Ba2 N1 O3 Ta1 (#63), (001) slab, from the bulk band edges by ML-HSE06 -> VBM depth below vacuum 3.9 eV
Ge11 Hf24 O96 Pd2 Zr11 (#5) by ML-r2SCAN -> estimated band gap 1.9 eV
Sr1 Y3 Zn4 (#85) by ML-r2SCAN -> intraband plasma frequency 3.2 eV
body-centered cubic elemental tantalum, dilute Cu impurity by ML-r2SCAN -> solution energy relative to the elemental solute 0.7 eV
Sr(111) on a C49-structured TiSi2(001) substrate by ML-r²SCAN+rVV10 (remark: this method failed a lab check) -> W_sep 1.7 J/m2
interface of In0.3125Al0.4375Ga0.25As0.8125Sb0.1875 with In0.625Al0.25Ga0.125As0.5P0.5, pseudomorphic on InP(001) by ML-HSE06 + SOC (remark: this method failed a lab check) -> valence band offset ΔEv (positive if lower in In0.625Al0.25Ga0.125As0.5P0.5) 0.3 eV
I6 O9 Rb12 Te2 Th4 (#1) by ML-r2SCAN -> ε(0) 9
Pnma PtGe(011) on Pnma Sb2S3(100) by ML-r²SCAN+rVV10 (remark: this method failed a lab check) -> W_sep 0.5 J/m2